# Values estimated by a neural network

MnB on top of GaAs(110)
functional: ML-r2SCAN
areal energy density of the interface: 2.58 J/m^2

Rh3Te2 on top of diamond(100)
functional: ML-r2SCAN
areal energy density of the interface: 4.18 J/m^2